Please note that all values here are machine-learned estimates of the indicated method's results, not actual calculations or measurements. Some random noise has been added.

In the ML-HSE06 description of a Bi–F defect pair (Bi_O–F_O) in cuprite Cu2O, the binding energy (positive if they attract) (between neutral defects) is 1.17 eV.
The ML-HSE06 data give the binding energy E<sub>b</sub> (neutral pair from neutral constituents, energy released on pairing) for a nearest-neighbor B<sub>i</sub>–Ni<sub>i</sub> pair in zinc-blende CdTe as 2.6 eV.
What does ML-HSE06 give for the E_b for neutral defects (positive if bound) of interstitial Na next to interstitial Ru in diamond cubic Si (Fd-3m)? about 1.3 eV.
For a Ba substitutional on Si neighboring an interstitial Zn atom in zinc-blende Si0.5Ge0.5 (ordered alloy phase), the ML-HSE06 complex binding energy for neutral defects (positive if bound) is 2.8 eV.
The table lists the ML-HSE06 association energy for neutral pair from neutral constituents (energy released on pairing) for a complex of substitutional Sr and substitutional Sr in Ge as 2.23 eV.
When Mg on Si(100) with one Nb atom in an interstitial position at the interface (remark: an idealized interface) is treated with ML-r2SCAN, the segregation energy per dopant atom is -0.9 eV.
